## Al0.375Ga0.625As0.9375P0.0625/Al0.375Ga0.625As0.625Sb0.375 heterojunction, pseudomorphic on Al0.8125Ga0.1875As(110)
ML-HSE06+SOC results
remark: this method failed a lab check
conduction band offset (Al0.375Ga0.625As0.625Sb0.375 relative to Al0.375Ga0.625As0.9375P0.0625): -0.10 eV

## melt-quenched amorphous Y/Al-doped SiO2 (7 cation % Y and 6 cation % Al)
ML-r2SCAN+rVV10 results
remark: a learned potential made the glass
formation energy per atom (E_form): -3.03 eV/atom

## Fm-3m Li2O (111) on R3m MoS2 (0001)
ML-r2SCAN+rVV10 results
remark: this method failed a lab check
work of separation (WoS): 0.36 J/m^2

## triclinic C10H8Cl3N3OS (space group P-1), (1 -1 0)-oriented surface, from the bulk band edges
ML-r²SCAN results
IP: 5.70 eV

## hexagonal Br6K9O2Rb3 (space group P-6), (10-10)-oriented surface
ML-r²SCAN results
DFT-r2SCAN adsorption energy of atomic sulfur: -1.57 eV

## R-3m PtTe (0001) on Pbcn MgNb2O6 (010), coincidence cell 3
ML-r2SCAN+rVV10 results
remark: this method failed a lab check
work of separation (WoS): 0.39 J/m^2

## Ba3Zr2O7 (space group R3m)
ML-HSE results
electronic dielectric constant: 4.02

## rhombohedral MgO3Sb (space group R3), O vacancy defect
ML-DD-RSH-CAM results
remark: further charges may be stable
(+1/0) defect level above the top of the valence band: 1.74 eV

## orthorhombic GaMg2N4Ta (space group Pbca)
ML-r²SCAN results
shear elastic modulus: 65 GPa

## monoclinic HfSb2 (space group C2/m), (0 0 1)-oriented surface
ML-GGA-PBEsol results
work function: 4.93 eV

## Ta2O5 (space group C2/m)
ML-HSE results
electronic dielectric constant: 4.27

## PoCl3F (space group C2/m)
ML-r2SCAN+rVV10 results
hole mass: 2.52 m0

## hexagonal Co4H8Ni2Th (space group P6/mmm), (10-11)-oriented surface
ML-r²SCAN results
surface energy: 1.30 J/m^2

## cubic Cr4TiW (space group F-43m)
ML-HSE results
estimated band gap E_g: 0.00 eV

## tetragonal KLi2PSe4 (space group I-42m)
ML-r²SCAN results
estimated band gap E_g: 1.76 eV

## film of V (110) on wurtzite-type GaN (10−10)
ML-r2SCAN+rVV10 with HSE06 band edges results
electron barrier height: 0.95 eV

## triclinic Ca5F5LaO7Te (space group P1)
ML-r2SCAN+rVV10 results
enthalpy of formation: -3.35 eV/atom

## Sm/CdTe (110) metal-semiconductor junction
ML-r²SCAN results
interfacial energy σ: -2.19 J/m^2

## triclinic Ba2Mn3Ni3S8 (space group P-1), at 300 kelvin
ML-r2SCAN+rVV10 results
lattice contribution to thermal conductivity in the isotopically pure limit: 1.36 W/(m K)

## rhombohedral BaO11Ta2V2 (space group R-3m), (0001)-oriented surface, from the bulk band edges
ML-HSE results
IP: 6.36 eV

## orthorhombic Pd3Sn (space group Imm2)
ML-PBEsol+SOC results
resistivity ρ at 300 K: 10.6 uOhm cm

## tetragonal Nb4TaZn (space group P4/mmm)
ML-r²SCAN results
enthalpy of formation: -0.01 eV/atom

## hexagonal InSb (space group P6_3mc), substitutional Mg impurity at the In site
ML-r2SCAN+rVV10 with HSE06 band edges results
remark: further charges may be stable
(0/-1) defect level above the top of the valence band: 0.04 eV

## amorphous Ti55Al45
ML-r²SCAN results
remark: a learned potential made the glass
material density: 3.89 g/cm3